# Neural-network predictions for known or invented materials (not first-principles results)

We ran ML-r2SCAN meta-GGA on triclinic Ca₆Sb₂O₁₁ (P1) and found that its effective mass of a hole (m*h) is 8 m_e.
We ran ML-r²SCAN+rVV10 on orthorhombic FrLi₂Cl₃ (Pbcn) and found that its predicted E_gap is 5.9 eV.
When the GaSb/Al₀.₃₁₂₅Ga₀.₆₈₇₅As₀.₅Sb₀.₅ interface, coherently strained to (110)-oriented GaAs₀.₅₆₂₅Sb₀.₄₃₇₅ is calculated with ML-HSE06 + SOC (remark: this method failed a lab check), the Ec(Al₀.₃₁₂₅Ga₀.₆₈₇₅As₀.₅Sb₀.₅) - Ec(GaSb) is 0.1 eV.
When a Hg monovacancy (V_Hg) in rhombohedral HgGaPS (R3m) is calculated with ML-DD-RSH-CAM (remark: further charges may be stable), the charge-state transition level (-1/0) referenced to the VBM is 0.3 eV.
When a (1 1 0) slab of monoclinic K₂InAlO₄ (P2/m) is calculated with ML-r2SCAN meta-GGA, the VBM depth below vacuum is 3.8 eV.
When Co(0001) on SrO(001) (rock salt structure) is calculated with ML-r²SCAN+rVV10 with HSE06 band edges, the Schottky barrier Φn is 2.3 eV.
When tetragonal Na₂Cd₆Te₇ (P4₂nm) is calculated with ML-r²SCAN+rVV10 (remark: without LO-TO splitting), the highest optical phonon frequency at Γ is 193 1/cm.
When the (0001) surface of Y2FeC (P63/mmc) is calculated with an ML model of the study of adsorption in HSE06 (starting from r²SCAN's structures), the adsorption energy E_ads of H at the HSE06 level is -1.2 eV.